Within ML-r²SCAN with HSE06 band edges, a Cr-for-Li substitution (CrLi) in orthorhombic Li3BS3 (Pnma, No. 62) (remark: further charges may be stable) is found to have a transition level above valence band (+1/0) of 2.3 eV.